Surrogate-model predictions

P63/mmc WSe2(0001) on Pnma TaVO5(101)
functional: ML-r2SCAN+rVV10
work of separation W$_{sep}$: 0.2 J/m2

film of R-3m Bi$_{4}$Se$_{3}$(0001) on Pm-3m CoAl(110)
functional: ML-r2SCAN+rVV10
work of separation W$_{sep}$: 1.3 J/m2

P6/mmm ScB2(0001) on R3m NiS(11-20)
functional: ML-r2SCAN+rVV10
work of separation W$_{sep}$: 3.4 J/m2

film of Pm-3m HoHg(100) on R3m KBrO$_{3}$(11-20)
functional: ML-r2SCAN+rVV10
remark: this method failed a lab check: work of separation
work of separation W$_{sep}$: 5.5 J/m2